Neural-network predictions for real and hypothetical materials:

## Y7Ta3O18 (P1), tantalum self-interstitial, in the growth that favours it most
ML-r²SCAN with HSE06 band edges results
remark: further charges may be stable
formation energy ΔEf with the Fermi level at the center of the bandgap: -0.3 eV